# Surrogate-model predictions (not calculations)

ML-r2SCAN+rVV10 predicts that Si12H11N5O (P21, #4) has a volume of 13 Å³ per atom.
ML-r2SCAN gives Ca3Re4 (C2/m) a saturation magnetization of 0.02 T.
ML-r2SCAN predicts that ZrRu6Ta (P4/mmm, #123) has an elastic stiffness constant C44 of 165 GPa.
ML-r2SCAN+rVV10 with HSE06 band edges predicts that a film of InSe(0001) (P-6m2) on cubic ZnGa2O4(110) has a ΔEc (film relative to the substrate) of -0.7 eV.
ML-r2SCAN+rVV10 predicts that UIClF (R3m, #160) has an electron effective mass along the c axis of 4 mₑ.
ML-r2SCAN shifted to the HSE06 gap predicts that Ca3SrTa2O9 (P-3m1, #164) has an optical anisotropy Δn (589 nm) of 0.03.
ML-r2SCAN+rVV10 gives rock-salt NbN(100) on top of monoclinic Zn2V2O7(021), lattice match 3 an interface dipole barrier of -2.5 eV.
ML-r2SCAN gives CrZr3(PO4)6 (R3, #146) a predicted V(∂Eg^dir/∂V) of -1.8 eV.
ML-r2SCAN predicts that Mn2GeF6 (P-1, #2) has a centre of the most intense infrared absorption band of 316 1/cm.
ML-r2SCAN+rVV10 predicts that Pd2IrS6 (C2/m, #12) has an interband imaginary permittivity ε″ at 0.75 eV of 16.
ML-r2SCAN+rVV10 gives GeBi3 (P-1, #2) an absorptance averaged over the solar spectrum in the opaque limit of 34 %.
ML-r2SCAN predicts that Lu3Ca5 (I4/mmm, #139) has a minimum unscreened ħω_p over polarizations of 1.7 eV.